Neural-network predictions (not first-principles results)

MgSc2O4 (space group Cmcm); ML-DD-r2SCANH with spin-orbit coupling; predicted band gap 5.75 eV
ZrTaSe (space group P4/nmm); ML-r2SCAN+D4; bulk modulus 72 GPa
TiIn2 (space group Cmcm), neutral indium vacancy, under indium-rich conditions; ML-DFT-r2SCAN; defect formation energy 1.17 eV
Ca2(SO4)S (space group I4/mmm); ML-r2SCAN+rVV10; predicted band gap 2.60 eV
Li2Cu(ClO3)4 (space group P21/c), migration of the lithium interstitial, ion charge: 1, path: the easiest; ML-r2SCAN on a learned potential's paths; migration barrier 0.45 eV
La3CoAl (space group C2/m); ML-DFT-r2SCAN; energy of formation -0.16 eV per atom
Ba3Ti3MnP4O21 (space group P-1); ML-r2SCAN+U; hole mass 22.7 m_e
Sc2(GeN2)3(01-12) (space group R-3c), from the bulk band edges; ML-DFT-r2SCAN; ionization potential 5.38 eV
YMnRhSi2 (space group I-4m2); ML-DFT-r2SCAN; bulk modulus 133 GPa
Ga4SbAsP2 (space group I-4), phosphorus-on-antimony antisite defect, optimal growth conditions for forming the defect; ML-r2SCAN with HSE06 band edges (remark: further charges may be stable); formation energy with Fermi level in mid gap -0.09 eV
Ag (111) (Fm-3m)/Sr2TiO4 (001) (I4/mmm); ML-r2SCAN+rVV10 with HSE06 band edges (remark: this method failed a lab check); electron barrier 1.19 eV
CdTiO3 (space group R-3); ML-HSEsol; energy of formation -2.47 eV per atom
melt-quenched amorphous tantalum germanium oxynitride (Ta0.57Ge0.43O1.339N0.63); an ML model of a learned potential; density 5.99 g/cm³
Sr3MgTeS3O12 (space group Pnma); ML-r2SCAN+U; shear modulus 31.2 GPa
Ti3Pd on amorphous HfO2; ML-DFT-r2SCAN (remark: a learned potential made the glass); unrelaxed work of separation 3.66 J/m²
BaThTe4 (space group C2/m), Ba migration by the vacancy mechanism, path: the easiest; ML-r2SCAN+rVV10 on a learned potential's paths; migration barrier 1.23 eV
Pd2Si (11-21) (P-62m)/Cu3Al (100) (Pmmn) interface; ML-r2SCAN+rVV10 (remark: this method failed a lab check); work of separation 3.00 J/m²
Th2Ni5B4 (space group C2/m); ML-DFT-r2SCAN; plasma frequency 2.91 eV
MgNi2Ge (space group Fm-3m); ML-DFT-r2SCAN; energy of formation -0.23 eV per atom
Cd (0001) bonded to wolframite-type InTaO4 (010); ML-r2SCAN+rVV10 (remark: this method failed a lab check); work of separation 0.77 J/m²
Nd3Mn2CoSb4Pt7 (space group C2/m); ML-DFT-r2SCAN; resistivity at 300 K 79 μΩ cm
Sr2InTaO6 (space group P21/c); ML-r2SCANh; electronic permittivity 3.94
Y4ZnPSe2 (space group P2/m); ML-DFT-HSE06; predicted band gap 0.00 eV
PSe (space group P21/c); ML-r2SCAN+rVV10; shear modulus 6.7 GPa